Surrogate-model predictions

ML-predicted r2SCAN predicts that interstitially diffusing Mo [+4] in BeO (wurtzite) has a rate-limiting migration barrier of 2.39 eV.
ML-predicted HSE06 gives the Fe interstitial in the +2 charge state in rutile TiO2 a rate-limiting migration barrier of 1.61 eV.
estimated HSE06 predicts that the O_Si–V_Si complex with charge -1 in SiC (3C) has a kinetic barrier to long-range diffusion of 5.4 eV.
estimated HSE06 predicts that migration of interstitial Sn in Al2O3 (R-3c) (corundum, charge +2) has a migration barrier of 2.44 eV.